Learned estimates of DFT results for materials that may not exist (not simulated directly).

Pd3Ge3Ru4 (Cmcm), (111) surface
functional: ML-r2SCAN
surface energy: 1.67 J/m^2

TcSnBr<sub>6</sub> (C2/m)
functional: ML-HSE06
predicted E<sub>gap</sub>: 1.70 eV

SiO<sub>2</sub>/HfO<sub>2</sub> (amorphous, oxide dipole layer with Pb/Zr = 50/50)
functional: ML-r2SCAN
remark: a learned potential made the glass; this method failed a lab check; the HfO2 is largely crystalline
ΔV<sub>th</sub>: -0.528 V

AuCu<sub>2</sub>F<sub>8</sub> (P-4m2)
functional: ML-HSE06
predicted E<sub>gap</sub>: 0.07 eV

Rh (001) coating on Zr-terminated Zr<sub>2</sub>SnC (0001)
functional: ML-r2SCAN+rVV10
remark: this method failed a lab check
W<sub>sep</sub>: 5.84 J/m^2

Ga<sub>2</sub>CuAg<sub>4</sub> (R-3m), (10-14) surface
functional: ML-r2SCAN
surface energy: 0.89 J/m^2

SmLiS<sub>2</sub> (I4<sub>1</sub>/amd), at 300 K
functional: ML-r2SCAN
isotopically pure lattice thermal conductivity: 2.07 W/mK

Si<sub>3</sub>Te<sub>5</sub>Se (P2<sub>1</sub>/c)
functional: ML-r2SCAN
predicted E<sub>gap</sub>: 1.38 eV

a-Ta<sub>0.7</sub>P<sub>0.3</sub>O<sub>2.5</sub>/4H-SiC interface
functional: ML-r2SCAN with hybrid band edges
remark: a learned potential made the glass; this method failed a lab check
conduction band offset (insulator relative to the semiconductor): 0.94 eV

V4Nb5Pd (P4/mmm)
functional: ML-r2SCAN
plasma frequency: 4.51 eV

NbRh in contact with SiGe (110)
functional: ML-r2SCAN
interfacial energy σ: -0.10 J/m^2

amorphous In-Zn-Sn-Hf-O (cation ratio In:Zn:Sn:Hf = 55:24:15:6)
functional: ML-r2SCAN
remark: a learned potential made the glass
zero-frequency dielectric constant: 16.0

PbBe35(CN2)36 (I-42m)
functional: ML-r2SCAN
effective mass of electrons: 1.75 m_e

amorphous B-Ni (42 at.% Ni, balance B, 2.686 g/cm3)
functional: ML-r2SCAN+rVV10
remark: a learned potential made the glass
Young modulus: 289 GPa

HgNi<sub>2</sub>H<sub>4</sub>F<sub>10</sub> (Immm)
functional: ML-r2SCAN+rVV10
E<sub>f</sub>: -1.82 eV atom⁻¹

thorianite (ThO<sub>2</sub>)
functional: ML-r2SCAN
effective mass of electrons: 1.84 m_e

In<sub>3</sub>PdNi<sub>2</sub>Y<sub>3</sub> (P-62m)
functional: ML-r2SCAN
E<sub>f</sub>: -0.64 eV atom⁻¹

PtNa<sub>8</sub>O<sub>6</sub> (R-3)
functional: ML-HSE06
electronic part of the relative permittivity (ε<sub>el</sub>): 3.19

PdNb<sub>9</sub>Ta<sub>2</sub> (P4mm), (001) surface
functional: ML-r2SCAN
surface energy: 2.15 J/m^2

SrH<sub>2</sub> (100) (Pnma) with a GdInO<sub>3</sub> (11-20) (P6<sub>3</sub>cm) overlayer
functional: ML-r2SCAN+rVV10
remark: this method failed a lab check
W<sub>sep</sub>: 1.40 J/m^2

IrNiBr<sub>6</sub> (C2), (001) surface
functional: ML-r2SCAN+rVV10
WF: 6.49 eV

amorphous Y-Ta-O (cation ratio Y:Ta = 79:21)
functional: ML-r2SCAN+rVV10
remark: a learned potential made the glass
Young modulus: 113 GPa

Al<sub>4</sub>NiBi<sub>3</sub>Y<sub>2</sub> (P-4m2)
functional: ML-r2SCAN
plasma frequency: 3.65 eV

PbSc<sub>2</sub>Se<sub>4</sub> (C2/m), (20-1) surface, from the bulk band edges
functional: ML-HSE06
IP: 5.01 eV

monolayer WS2 on Ir(110)
functional: ML-r2SCAN+rVV10 with HSE06 band edges
remark: this method failed a lab check
n-type barrier height: 0.94 eV

Co<sub>2</sub>FeAl (100) (Fm-3m) with a CaO (100) (Fm-3m) overlayer
functional: ML-r2SCAN+rVV10
remark: this method failed a lab check
W<sub>sep</sub>: 1.45 J/m^2

amorphous Te-As-Ge (23 at.% As and 15 at.% Ge, balance Te)
functional: ML-r2SCAN with HSE06's shift
remark: a learned potential made the glass; this method failed a lab check
predicted Tauc gap: 0.66 eV

amorphous C-B (44 at.% B, balance C, 2.381 g/cm3)
functional: ML-r2SCAN+rVV10
remark: a learned potential made the glass
Young modulus: 303 GPa

Ga<sub>5</sub>P<sub>5</sub>C<sub>6</sub>N<sub>2</sub> (Cmc2<sub>1</sub>), vacancy-mediated Ga self-diffusion, ion charge: 3, path: the easiest
functional: ML-r2SCAN on a learned potential's paths
E<sub>mig</sub>: 1.68 eV

AuZn<sub>3</sub>/a-SiO<sub>2</sub> interface
functional: ML-r2SCAN
remark: a learned potential made the glass
unrelaxed work of separation: 0.17 J/m^2

Mg<sub>2</sub>Sn (110) (Fm-3m)/PtAs<sub>2</sub> (110) (Pa-3) heterojunction
functional: ML-r2SCAN+rVV10 with HSE06 band edges
valence-band offset (film minus the substrate): 0.55 eV

NiLi<sub>2</sub>Ge<sub>3</sub>Se<sub>8</sub> (P2<sub>1</sub>2<sub>1</sub>2)
functional: ML-r2SCAN+U
remark: without LO-TO splitting
highest-frequency Γ mode without LO–TO splitting: 356 cm-1